Machine-learning estimates, not calculations

compound & method & ideal work of separation [J m-2] \\
\hline
TiGe2(111) (Fddd) on top of MnSb(10-10) (P63/mmc) & surrogate r2SCAN+rVV10 & 1.52 \\
Ga2Se3(010) (Cc) on top of CuGaSe2(110) (I-42d) & surrogate r2SCAN+rVV10 & 1.11 \\